Q: What does ML-HSE give for a (001)-oriented surface of CsLiS4 (cesium lithium sulfide) (space group P212121) (from the bulk band edges)?
A: The VBM depth below vacuum is 4.63 eV.

Task: estimate the ML-r2SCAN+U result for SrInO3 (strontium indium oxide) (space group Cmcm).
Answer: bulk modulus 113 GPa

Task: estimate the ML-r2SCAN+rVV10 result for the potassium tantalate (110)–CuZn(110) interface (remark: this method failed a lab check).
Answer: work of separation 0.73 J/m²

Task: estimate the ML-DD-RSH-CAM result for S_Li in HgLiPS4 (space group I-4) (remark: further charges may be stable).
Answer: ε(0/-) − Ev 1.80 eV

Q: What does ML-r²SCAN give for the CrGd2O8Si(100) surface (space group I-4)?
A: The VBM depth below vacuum is 6.96 eV.

Q: What does ML-r2SCANh give for In3GaF6 (indium gallium fluoride) (space group Fm-3m)?
A: The predicted band-gap energy is 3.04 eV.

Task: estimate the ML-r²SCAN result for Cs2KLaF6 (cesium potassium lanthanum fluoride) (space group P21/c) (at 300 K).
Answer: κ_lat without phonon-isotope scattering 0.58 W/(m K)

Q: What does ML-r²SCAN give for glassy Ge27Si5Sb22Te46 (at.%) (remark: a learned potential made the glass)?
A: The static relative permittivity εr is 32.2.

Q: What does ML-HSE06+SOC give for the In0.4375Ga0.5625As0.625P0.375/AlAs0.875P0.125 heterojunction, coherently strained to (001)-oriented GaAs (remark: this method failed a lab check)?
A: The conduction band lineup (second layer measured from the first layer) is 0.20 eV.

Q: What does ML-HSE06+SOC give for the In0.6875Ga0.3125Sb/In0.75Ga0.25Sb heterojunction, coherently strained to (001)-oriented In0.25Al0.75Sb (remark: this method failed a lab check)?
A: The valence band lineup (first layer measured from the second layer) is -0.02 eV.

Task: estimate the ML-r2SCAN+rVV10 result for pyrite-type ruthenium ditelluride (110) on top of hexagonal titanium(0001), coincidence cell 2 (remark: this method failed a lab check).
Answer: work of separation 3.40 J/m²

Q: What does ML-r²SCAN give for neutral V_Fe in Fe-Pt-Rh compound FePt5Rh2 (space group I4/mmm) (Fe-rich)?
A: The defect formation enthalpy ΔHf is 1.77 eV.

Q: What does ML-r2SCAN+rVV10 with HSE06 band edges give for N_S in InS3Si (space group P1) (in the growth that favours it most) (remark: further charges may be stable)?
A: The energy of defect formation with the Fermi level at the gap centre is 1.94 eV.

Task: estimate the ML-r2SCAN+rVV10 with HSE06 band edges result for the tetragonal tribarium silicate (112)/pyrite-type ruthenium ditelluride (111) heterointerface.
Answer: valence band lineup (film measured from the substrate) 0.30 eV

Task: estimate the ML-r²SCAN result for a (0001)-oriented surface of PbFeNpO6 (lead iron neptunium oxide) (space group P312).
Answer: γ_surf 0.38 J/m²

Q: What does ML-r2SCAN+U give for Cs2MnO3 (cesium manganese oxide) (space group C2/m) (at 300 K)?
A: The κ_lat without phonon-isotope scattering is 1.13 W/(m K).

Q: What does ML-r2SCAN+rVV10 with HSE06 band edges give for monolayer HfSe2 on Cr(110) (remark: this method failed a lab check)?
A: The n-type Schottky barrier is 0.30 eV.

Task: estimate the ML-r²SCAN result for Co3Ge2Sb6Zn4 (space group R3m).
Answer: predicted band-gap energy 0.00 eV

Task: estimate the ML-r2SCAN+rVV10 with HSE06 band edges result for the cubic ScPtSb(110)/α-SrBr2(001) heterointerface.
Answer: valence band lineup (film measured from the substrate) 3.80 eV

Task: estimate the ML-r²SCAN result for the In impurity in HCP Co at T = 500 K.
Answer: segregation free energy at grain boundaries (ΔF_seg) -0.60 eV

Q: What does ML-RPBE give for the double perovskite La2MgO6Sn(100) surface?
A: The sulfur adsorption energy calculated with the RPBE functional is 0.07 eV.

Q: What does ML-r2SCAN+rVV10 give for glassy As30Sb16Se45S9 (at.%) (remark: a learned potential made the glass)?
A: The E_form is -0.07 eV atom⁻¹.

Q: What does ML-r²SCAN give for the Ir2NTe6W3(110) surface (space group P4mm)?
A: The γ_surf is 0.40 J/m².

Task: estimate the ML-r2SCAN+rVV10 result for the α-cristobalite-structured silica(101)–copper(111) interface (remark: this method failed a lab check).
Answer: work of separation 0.31 J/m²